None of the values below was calculated or measured; each is a machine-learned estimate of what the named method would yield. Some random noise has been added.

The binding energy (cost of moving the two defects far apart, all species neutral) obtained with surrogate HSE06 for N at an interstitial site and Re at a site normally held by Ga in adjacent positions in the wurtzite GaN lattice is about 2.43 eV.
At the surrogate HSE06 level, the pair dissociation energy (energy needed to split the neutral pair into isolated neutral defects) for one W atom in an interstitial position next to the Mg-on-Ga substitution in In0.5Ga0.5As, with In and Ga in alternate (001) planes (the real alloy is mostly random) is about 1.4 eV.
Modelling an interstitial F atom bound to a vacancy decorated with one Se on adjacent substitutional sites in Si (remark: all defects neutral) with surrogate HSE06, one finds that the interstitial-to-cluster binding energy is about 3.1 eV.
The entry for TiN(001) on Fe2P-type Pd2Si(11-21) with 7.5 atoms of Cl per square nanometre trapped beneath the film (remark: this method has passed no lab check, and failed one on pairs that react) records the surrogate r2SCAN+rVV10 relaxed work of separation (impurity left on the energetically preferred surface) as 1.0 J/m².
This section concerns SiGe (F-43m) containing the C interstitial and a single vanadium interstitial as nearest neighbours, whose neutral-pair binding energy (positive when the pair is more stable than its separate neutral parts) in surrogate HSE06 is about 1.68 eV.
For an interface holding 8.7e14 atoms/cm² of B between Ag(001) and WSi2(001) (molybdenum disilicide structure) (remark: this method has passed no lab check, and failed one on pairs that react), we find the surrogate r2SCAN+rVV10 impurity-modified work of separation to be 2.18 J/m2.
Method: surrogate r2SCAN; property: segregation energy per dopant atom; structure: Ge at a site normally held by Si in the interfacial region of ErS (relaxed from COD 1527342)/Si(111) (remark: an idealized interface); value: 0.1 eV.
The defect binding energy (pair and separate parts all uncharged, positive means bound) obtained with surrogate HSE06 for Ni occupying one Hf site as a nearest neighbour of interstitial Ru in polar orthorhombic HfO2 is 6.24 eV.
For the neutral-pair binding energy of a complex of an extra Mn atom between lattice sites and Li at a site normally held by W at nearest-neighbour separation in WSe2 (P63/mmc), surrogate HSE06 yields 2.8 eV.
